Approximate values from a learned model for known or invented materials (not simulated directly):

Calculations on Ba7I2F12 in P-3m1 with ML-r2SCAN yield a r2SCAN high-frequency relative permittivity of 2.71.

With ML-r2SCAN, we obtain for the (0001) facet of Ba3AlSnPd3 in R3m a specific surface energy of 0.35 J/m2.